Machine-learning estimates, not calculations

Task: estimate the ML-estimated r²SCAN+rVV10 result for Ag(110) (Fm-3m)/FeSe2(101) (Pnnm) (remark: this method failed a lab check: work of separation).
Answer: work of separation (WoS) 1.22 J m⁻²

Q: What does ML-estimated r²SCAN+rVV10 give for CdS(100) (F-43m)/LiAlSi(100) (F-43m)?
A: The work of separation (WoS) is 2.19 J m⁻².

Q: What does ML-estimated r²SCAN+rVV10 give for P42/mmc PtS(101) on P-421m AgYTe2(101)?
A: The work of separation (WoS) is 1.58 J m⁻².

Q: What does ML-estimated r²SCAN+rVV10 give for TiSi2(111) (Fddd)/Sr3As4(010) (Fdd2) (remark: this method failed a lab check: work of separation)?
A: The work of separation (WoS) is 1.12 J m⁻².

Task: estimate the ML-estimated r²SCAN+rVV10 result for HfRu(110) (Pm-3m)/TiSi(001) (Pnma).
Answer: work of separation (WoS) 3.46 J m⁻²

Task: estimate the ML-estimated r²SCAN+rVV10 result for Pd2Si(0001) (P-62m)/PdF4(110) (Fdd2) (remark: this method failed a lab check: work of separation).
Answer: work of separation (WoS) 3.32 J m⁻²

Task: estimate the ML-estimated r²SCAN+rVV10 result for AlInP2(100) (P-4m2) [zincblende (110)]/AgCoO2(10-10) (P6_3/mmc).
Answer: work of separation (WoS) 1.46 J m⁻²

Q: What does ML-estimated r²SCAN+rVV10 give for Na(110) (Im-3m)/PbCl2(001) (Pnma) (remark: this method failed a lab check: work of separation)?
A: The work of separation (WoS) is 0.56 J m⁻².

Q: What does ML-estimated r²SCAN+rVV10 give for Ca3PN(110) (Pm-3m)/CoF2(100) (P4_2/mnm)?
A: The work of separation (WoS) is 1.08 J m⁻².

Task: estimate the ML-estimated r²SCAN+rVV10 result for Pbam PbZrO3(100) on P21/c As2S3(010).
Answer: work of separation (WoS) 0.49 J m⁻²

Q: What does ML-estimated r²SCAN+rVV10 give for P63/mmc Ru(0001) on I4/mmm MoSi2(101)?
A: The work of separation (WoS) is 4.53 J m⁻².

Q: What does ML-estimated r²SCAN+rVV10 give for Fe2B(101) (I4/mcm)/Ba2ZnN2(101) (I4/mmm) (remark: this method failed a lab check: work of separation)?
A: The work of separation (WoS) is 0.38 J m⁻².

Q: What does ML-estimated r²SCAN+rVV10 give for VFeSb(100) (F-43m)/ThOS(001) (P4/nmm)?
A: The work of separation (WoS) is 2.16 J m⁻².

Task: estimate the ML-estimated r²SCAN+rVV10 result for Au(111) (Fm-3m)/AlSb(100) (F-43m) (remark: this method failed a lab check: work of separation).
Answer: work of separation (WoS) 1.71 J m⁻²

Q: What does ML-estimated r²SCAN+rVV10 give for ZrAl3(001) (I4/mmm)/YB2(11-20) (P6/mmm)?
A: The work of separation (WoS) is 2.71 J m⁻².

Task: estimate the ML-estimated r²SCAN+rVV10 result for Cu3AsS4(010) (Pmn2_1)/RbTbSe2(0001) (R-3m).
Answer: work of separation (WoS) 0.3 J m⁻²

Task: estimate the ML-estimated r²SCAN+rVV10 result for Fm-3m CaS(100) on Pnma NdScO3(101).
Answer: work of separation (WoS) 1.28 J m⁻²

Task: estimate the ML-estimated r²SCAN+rVV10 result for K(111) (Im-3m)/RbLaS2(0001) (R-3m) (remark: this method failed a lab check: work of separation).
Answer: work of separation (WoS) 0.43 J m⁻²

Task: estimate the ML-estimated r²SCAN+rVV10 result for Ru2B3(10-12) (P6_3/mmc)/YSi(010) (Cmcm).
Answer: work of separation (WoS) 3.01 J m⁻²

Task: estimate the ML-estimated r²SCAN+rVV10 result for I-4 Zr3Te(110) on P63/mcm Zr5Si3(10-10).
Answer: work of separation (WoS) 3.74 J m⁻²

Q: What does ML-estimated r²SCAN+rVV10 give for CuAu(110) (P4/mmm)/YSi2(10-11) (P6/mmm)?
A: The work of separation (WoS) is 2.46 J m⁻².

Q: What does ML-estimated r²SCAN+rVV10 give for Y(0001)/Ta-terminated ε-Fe2N-type Ta2N(10−11) (remark: this method has passed no lab check, and failed one on pairs that react)?
A: The interfacial cleavage energy is 3.55 J m⁻².

Q: What does ML-estimated r²SCAN+rVV10 give for Fm-3m LaMg3(111) on Pm-3m CoGa(111)?
A: The work of separation (WoS) is 3.43 J m⁻².

Task: estimate the ML-estimated r²SCAN+rVV10 result for P63/mmc TaS2(0001) on C2/c Pd5B2(100).
Answer: work of separation (WoS) 1.61 J m⁻²

Q: What does ML-estimated r²SCAN+rVV10 give for TiIr3(110) (Pm-3m)/LuMg(100) (Pm-3m)?
A: The work of separation (WoS) is 5.59 J m⁻².

Q: What does ML-estimated r²SCAN+rVV10 give for ScB2(11-20) (P6/mmm)/ScPtSb(110) (F-43m) (remark: this method failed a lab check: work of separation)?
A: The work of separation (WoS) is 2.61 J m⁻².

Q: What does ML-estimated r²SCAN+rVV10 give for Pm-3m TbZn(110) on Fm-3m Cu(100)?
A: The work of separation (WoS) is 2.77 J m⁻².

Task: estimate the ML-estimated r²SCAN+rVV10 result for LaH2(111) (Fm-3m)/Ba5Ta4O15(0001) (P-3m1) (remark: this method failed a lab check: work of separation).
Answer: work of separation (WoS) 0.67 J m⁻²

Q: What does ML-estimated r²SCAN+rVV10 give for NbPd3(001) (I4/mmm)/TaON(111) (P2_1/c) (remark: this method failed a lab check: work of separation)?
A: The work of separation (WoS) is 2.82 J m⁻².

Task: estimate the ML-estimated r²SCAN+rVV10 result for R-3m Sb(0001) on Pm-3m Po(100).
Answer: work of separation (WoS) 0.47 J m⁻²

Task: estimate the ML-estimated r²SCAN+rVV10 result for Sc(0001)/TiO2(101) (rutile type) (remark: this method failed a lab check: a work of adhesion's change between two substrates).
Answer: interfacial cleavage energy 3.55 J m⁻²

Task: estimate the ML-estimated r²SCAN+rVV10 result for Hf(10-10) (P6_3/mmc)/NbBO4(110) (I4_1/amd) (remark: this method failed a lab check: work of separation).
Answer: work of separation (WoS) 3.23 J m⁻²